# Approximate values from a learned model for materials that may not exist (not first-principles results)

When glassy Al$_2$O$_3$–MgO–TiO$_2$–SiO$_2$ (31.6 mol% Al$_2$O$_3$, 40.8 mol% MgO, 15.8 mol% TiO$_2$, 11.8 mol% SiO$_2$) is calculated with ML-r2SCAN (remark: a learned potential made the glass), the ΔE$_{form}$ is -3.05 eV/atom.
When Y3InS6 in P21/m is calculated with ML-HSE06, the predicted band-gap energy is 2.23 eV.
We ran ML-r2SCAN+rVV10 with HSE06 band edges on Fm-3m LiF(100) on P41212 TeO2(101) and found that its E$_v$(LiF) - E$_v$(TeO$_2$) is -2.16 eV.
When LiYO$_2$ in R-3m is calculated with ML-r2SCAN, the hole mass is 1.95 m₀.
We ran ML-r2SCAN on La$_2$GdGa$_3$O$_9$ in P3c1 and found that its predicted band-gap energy is 4.27 eV.
When ZnNiPdO$_4$ in P2/m is calculated with ML-r2SCAN+U, with HSE06's ε∞, the low-frequency dielectric constant is 11.3.
When CaAuZnGe$_2$ in I-4m2 is calculated with ML-r2SCAN, the plasma energy is 4.85 eV.
We ran ML-r2SCAN+rVV10 on Si$_{10}$H$_{10}$Cl$_2$N$_2$S$_2$Zn in C2/c and found that its electron effective mass is 1.73 m₀.
When RhIn(211) in Pm-3m is calculated with ML-RPBE, the adsorption energy of OH calculated with the RPBE functional is 0.28 eV.
When Al$_2$SAt$_2$ in R-3m is calculated with ML-r2SCAN+rVV10, the predicted band-gap energy is 1.16 eV.
We ran ML-r2SCAN on a learned potential's paths on $\mathrm{V_{W}}$ migration in W$_3$Si in Pm-3n (path: the easiest) and found that its E$_{mig}$ is 2.37 eV.
When Na$_8$SiO$_6$ in P6$_3$cm is calculated with ML-r2SCAN (remark: without LO-TO splitting), the maximum zone-center phonon frequency (no LO-TO splitting) is 811 cm-1.
We ran ML-r2SCAN on the crystalline ZrC/amorphous ZrO$_2$ interface (remark: a learned potential made the glass) and found that its work per unit area to separate the interface without relaxation is 2.08 J m⁻².
When EuMo in I-43m is calculated with ML-r2SCAN, the predicted band-gap energy is 0.00 eV.
When Si(110) covered by Rh$_2$Sn is calculated with ML-r2SCAN, the interfacial energy γ is -1.01 J m⁻².
When the (100) surface of ZnB4O7 in Pmn21 (from the bulk band edges) is calculated with ML-r2SCAN, the ionization potential is 7.72 eV.